Learned estimates of DFT results for real and hypothetical materials (not calculations).

amorphous iron-boron (54 at.% Fe and 46 at.% B) was studied in ML-DFT-r2SCAN (remark: a learned potential made the glass), where its formation energy equals -0.04 eV/atom.
Within ML-r2SCAN with hybrid band edges, the Al₀.₅Sn₀.₅O₁.₅N₀.₁₇/Ge interface (remark: a learned potential made the glass; this method failed a lab check) is found to have an electron barrier of 0.36 eV.
Within ML-DFT-HSE06, BaLa₂TaTe₄ [Cmcm, #63] is found to have an estimated band gap of 0.00 eV.
a-Ga₂₅.₁Sr₉.₅Y₆.₅Ti₂.₂O₄₇.₆N₉.₁ was studied in ML-DFT-HSE06 (remark: a learned potential made the glass), where its estimated gap with tail states equals 3.72 eV.